| Crystal | Symmetry | Case | Method | Remark | Result |
|---|---|---|---|---|---|
| interface of In0.1875Ga0.8125As0.25Sb0.75 with MgS0.25Se0.5625Te0.1875, pseudomorphic on InP(110) | - | - | ML-HSE06 with spin–orbit coupling | this method failed a lab check | hole barrier from the first layer into the second 2.15 eV |
| amorphous Si81Pa13Sc6 oxynitride with 39% N | - | - | an ML model of a learned potential | - | density 3.22 g/cm³ |
| KDy3Al2Mo2N8 | P-4 | - | ML-DFT (r2SCAN) | 4f levels left out | predicted band gap 0.03 eV |
| interface of PbZr0.5Hf0.5O3 with BaZrO3, pseudomorphic on Ba0.5Pb0.5Hf0.5Ti0.5O3(001) | - | - | an ML model of a dielectric-dependent hybrid with spin–orbit coupling | this method failed a lab check | electron barrier from the first layer into the second 0.85 eV |
| lutetium orthotantalate | P2/c, monoclinic | Hf_Lu | ML-hybrid DFT (HSE06) | further charges may be stable | transition level above valence band (+1/0) 5.03 eV |
| BaTi2Se5 | P-3m1, trigonal | - | ML-DFT (r2SCAN) | - | shear modulus 20.7 GPa |
| Pbam Bi2Al4O9(001) on Imma Zn2SnO4(011) [spinel (111)] | - | - | ML-r2SCAN+rVV10 with HSE06 band edges | - | valence offset (film less substrate) 0.15 eV |
| Pb2ZrO5 | P21/m | (210) surface | ML-DFT (r2SCAN) | - | surface energy 0.72 J/m² |
| YTlO4 | I4122, tetragonal | - | ML-r2SCAN+U | - | hole mass 2.35 m_e |
| Li4Ta3NbO12 | R3 | W on Ta's site | ML-hybrid DFT (HSE06) | further charges may be stable | transition level above valence band (+1/0) 4.17 eV |
| SrSn3Te4 | R-3m, rhombohedral | - | ML-r2SCAN+rVV10 and PBEsol+U | - | electronic permittivity 23.8 |
| TaVO5 | Cc | - | ML-DFT (r2SCAN) | without LO-TO splitting | highest zone-center phonon 1035 cm⁻¹ |
| SrSi6N8(010) on top of Si(110), coincidence cell 4 | - | - | ML-r2SCAN+rVV10 with HSE06 band edges | - | valence offset (film less substrate) -1.87 eV |
| ZrMo2(111)/Zr3Te(110) stack | - | - | ML-r2SCAN+rVV10 | this method failed a lab check | work of separation 5.20 J/m² |
| Li2CdCl4 | P4122, tetragonal | - | ML-r2SCAN+rVV10 | - | hole mass 2.89 m_e |
| Li2Zr7Nb6N14O9 | P-1, triclinic | (010) surface, from the bulk band edges | ML-DFT (r2SCAN) | - | ionization energy 5.89 eV |
| LaBi2TaO7 | Imma | Ta migration by the vacancy mechanism, charge: 1, path: the easiest | ML-r2SCAN on a learned potential's paths | - | migration barrier 3.13 eV |
| interface of LaAl0.75Lu0.25O3 with Na0.5Ag0.5TaO3, pseudomorphic on SrTiO3(001) | - | - | an ML model of a dielectric-dependent hybrid with spin–orbit coupling | this method failed a lab check | hole barrier from the first layer into the second -0.31 eV |
| Zn(0001) on ThO2(110) (fluorite structure) | - | - | ML-r2SCAN+rVV10 with HSE06 band edges | - | electron barrier 2.75 eV |
| amorphous As10Ga8Se69S13 | - | - | ML-r2SCAN+D3 | a learned potential made the glass | formation energy -0.06 eV/atom |
| Hf2PoO6 | Cc | - | ML-hybrid DFT (HSE06) | - | electronic permittivity 4.76 |
| a-Te0.6B0.19Al0.13Ti0.08O1.84 | - | - | ML-DFT (r2SCAN) | a learned potential made the glass | static dielectric constant 15.4 |
| CoPt(001)/CuGaS2(101) stack | - | - | ML-r2SCAN+rVV10 | this method failed a lab check | work of separation 2.06 J/m² |
| interface of GaAs with In0.1875Al0.8125As0.5Sb0.5, pseudomorphic on In0.875Ga0.125As(001) | - | - | ML-HSE06 with spin–orbit coupling | this method failed a lab check | hole barrier from the first layer into the second 0.29 eV |